Values estimated by a neural network for known or invented materials (not first-principles results):

[ML-DFT (r2SCAN)] scandium titanium gallium antimonide Sc3Ti3GaSb2 (space group P-62m): Young modulus = 140 GPa
[ML-DFT (r2SCAN)] Lu2Ga9Cu2 intermetallic (space group I4/m): density of states at the Fermi energy = 0.292 per eV per atom